{"compound": "ZnHgSe2", "space_group": "R-3m", "method": "ML-r²SCAN shifted to the HSE06 gap", "refractive index at 589 nm (across c)": 3.06}
{"compound": "ZrHf2Ba3P6", "space_group": "C2/m", "method": "ML-r2SCAN meta-GGA", "permittivity at 633 nm (ε2)": 12.8}
{"compound": "La8SbSe4S3", "space_group": "R-3m", "method": "ML-r²SCAN+rVV10", "width of hyperbolic range [eV]": 0.001}
{"compound": "amorphous 51.6SnO2-29.5ZrO2-13.7ZnO-5.3Ga2O3 (mol%)", "method": "ML-r²SCAN with HSE06's shift", "remark": "a learned potential made the glass; this method failed a lab check", "refractive index at 633 nm": 2.064}
{"compound": "V4NiRuO12", "space_group": "P1", "method": "ML-r²SCAN+U shifted to the HSE06 gap", "refractive index at long wavelengths": 2.52}
{"compound": "NH4SCN", "space_group": "Fmmm", "method": "ML-r2SCAN meta-GGA", "ionic permittivity": 1.90}
{"compound": "MoBa2O5", "space_group": "C2/c", "method": "ML-r2SCAN meta-GGA", "estimated least direct gap [eV]": 2.53}
{"compound": "neodymium orthophosphate", "space_group": "I41/a", "method": "ML-HSE06 hybrid DFT", "electronic polarisability [Å³ per formula unit]": 7.4}